Rough figures, taken from calculations and perturbed at random

At the approximate HSE06 level, Ge on Ga's site next to Si on Ga's site in wurtzite GaN shows a binding energy (positive if they attract) (Ge_Ga(+1) + Si_Ga(+1) → Ge_Ga–Si_Ga(+2)) of -0.66 eV.
According to approximate HSE06, a nearest-neighbor pair of a Si atom occupying a Ga site and O on the P site in zinc-blende GaP (remark: O_P–Si_Ga(-2) has rearranged away from the named sites) has a binding energy of the complex formed via O_P(-1) + Si_Ga(+1) + 2 e⁻ → O_P–Si_Ga(-2) of 1.43 eV.
At the approximate HSE06 level, a lutetium atom occupying a hafnium site in monoclinic HfO2 in P21/c shows a thermodynamic charge transition level (0/-1) from the valence band of 0.54 eV.
At the approximate HSE06 level, the first-neighbour pair formed by the Ag_Zn substitutional defect and a vacancy on the Zn sublattice in wurtzite ZnO shows a pair binding energy (Ag_Zn(0) + v_Zn(-2) → Ag_Zn–v_Zn(-2)) of 0.34 eV.